Surrogate-model predictions

Fm-3m Ag(100) on Cmcm Zr3AlN(001) / surrogate r2SCAN+rVV10 / interface separation energy 2.6 J m-2
Im-3m Mo(110) on P2/c InNbO4(010) / surrogate r2SCAN+rVV10 (remark: this method failed a lab check: work of separation) / interface separation energy 2.3 J m-2
rhombohedral NdAlO₃(101̄4) grown on tetragonal Ba₂ZrO₄(110) / surrogate r2SCAN+rVV10 / interface separation energy 1.9 J m-2
cubic HfRu(111) grown on orthorhombic Cu₃Sn(100) / surrogate r2SCAN+rVV10 / interface separation energy 3.5 J m-2
hexagonal AlB₂(0001) grown on stannite Cu₂CdGeTe₄(001) / surrogate r2SCAN+rVV10 (remark: this method failed a lab check: work of separation) / interface separation energy 0.9 J m-2
tetragonal Nb₅Se₄(100) grown on cubic RbI(100) / surrogate r2SCAN+rVV10 (remark: this method failed a lab check: work of separation) / interface separation energy 0.2 J m-2
orthorhombic Rh₂S₃(100) grown on SiC(100) [F4̄3m] / surrogate r2SCAN+rVV10 / interface separation energy 3.6 J m-2
L12 ThRh₃(110) grown on tetragonal NbAs(001) / surrogate r2SCAN+rVV10 / interface separation energy 4.9 J m-2
cubic CoGa(110) grown on tetragonal FePt(001) / surrogate r2SCAN+rVV10 / interface separation energy 4.2 J m-2
hexagonal NbAu₂(101̄0) grown on tetragonal Mo₅Si₃(110) / surrogate r2SCAN+rVV10 / interface separation energy 4.5 J m-2
Al3Sc(111) on ZrC(110) (rock salt structure) / surrogate r2SCAN+rVV10 (remark: this method has passed no lab check, and failed one on pairs that react) / work of interfacial separation per unit area 3.8 J m-2
tetragonal MoO₂(100) grown on L-Mg₂NF(101) / surrogate r2SCAN+rVV10 (remark: this method failed a lab check: work of separation) / interface separation energy 1.1 J m-2
P6/mmm BaAg5(11-21) on Pm-3m HoHg(100) / surrogate r2SCAN+rVV10 / interface separation energy 2.2 J m-2
chalcopyrite AgAlTe₂(110) grown on trigonal GeO₂(101̄1) / surrogate r2SCAN+rVV10 / interface separation energy 1.2 J m-2
bcc Na(111) grown on trigonal CaO₂H₂(0001) / surrogate r2SCAN+rVV10 (remark: this method failed a lab check: work of separation) / interface separation energy 0.5 J m-2
hexagonal Dy(101̄0) grown on hexagonal BN(0001) / surrogate r2SCAN+rVV10 (remark: this method failed a lab check: work of separation) / interface separation energy 0.7 J m-2
hexagonal Nb₃Se₄(101̄0) grown on tetragonal TiAl(101) / surrogate r2SCAN+rVV10 / interface separation energy 1.9 J m-2
orthorhombic PdGe(101) grown on bcc Li(100) / surrogate r2SCAN+rVV10 / interface separation energy 2.1 J m-2
bcc K(110) grown on orthorhombic NiSi(001) / surrogate r2SCAN+rVV10 / interface separation energy 1.2 J m-2
Pt₃Sn(111) bonded to Li₂O(111) / surrogate r2SCAN+rVV10 (remark: this method failed a lab check: a work of adhesion's change between two substrates) / work of interfacial separation per unit area 0.7 J m-2
orthorhombic Pd₃Te₂(110) grown on trigonal La₂O₃(0001) / surrogate r2SCAN+rVV10 (remark: this method failed a lab check: work of separation) / interface separation energy 0.8 J m-2
Al(001) bonded to B-terminated ScB₂(112̄1) / surrogate r2SCAN+rVV10 (remark: this method has passed no lab check, and failed one on pairs that react) / work of interfacial separation per unit area 2.9 J m-2
P63/mmc Ta2AlC(0001) on Fm-3m CaF2(110) / surrogate r2SCAN+rVV10 (remark: this method failed a lab check: work of separation) / interface separation energy 0.8 J m-2
hexagonal Sm(0001) grown on rhombohedral Pt₂Te₃(0001) / surrogate r2SCAN+rVV10 / interface separation energy 2 J m-2
Pnma Ni3B(010) on Pnnm CaBr2(010) / surrogate r2SCAN+rVV10 (remark: this method failed a lab check: work of separation) / interface separation energy 1.1 J m-2
orthorhombic V₃B₄(001) grown on rhombohedral RbDyS₂(0001) / surrogate r2SCAN+rVV10 (remark: this method failed a lab check: work of separation) / interface separation energy 0.4 J m-2
marcasite-type OsSb₂(110) grown on tetragonal AgGaSe₂(101) / surrogate r2SCAN+rVV10 / interface separation energy 0.7 J m-2
orthorhombic AgCuS(001) grown on cubic ZnS(111)A / surrogate r2SCAN+rVV10 / interface separation energy 1.6 J m-2
I41/amd Mo2N(001) on Pa-3 PtAs2(100) / surrogate r2SCAN+rVV10 (remark: this method failed a lab check: work of separation) / interface separation energy 2.7 J m-2
tetragonal BaNb₄O₆(100) grown on fcc Rh(100) / surrogate r2SCAN+rVV10 / interface separation energy 4.1 J m-2
cubic YP(100) grown on rhombohedral RbSmSe₂(101̄4) / surrogate r2SCAN+rVV10 (remark: this method failed a lab check: work of separation) / interface separation energy 0.6 J m-2
hexagonal C(0001) grown on fcc Ni(111) / surrogate r2SCAN+rVV10 / interface separation energy 0.7 J m-2